Properties predicted by machine learning for known or invented materials (not first-principles results)

With ML-r2SCAN+U shifted to the HSE06 gap, we obtain for ZnMn3(P2O7)2 [P21/c, no. 14] a refractive index n (λ = 589 nm) of 1.7.
Calculations on MoSe3 [P63/mcm, no. 193] with ML-r2SCAN shifted to the HSE06 gap yield a refractive index n (λ = 589 nm) of 4.2.